Surrogate-model predictions

With ML-predicted HSE06 hybrid DFT, we obtain for scandium on the hafnium site neighboring antisite oxygen on the hafnium sublattice (ScHf–OHf) in zircon-type HfSiO₄ (remark: shallow levels aren't counted) a (2+/+) defect level below the bottom of the conduction band of 7.09 eV.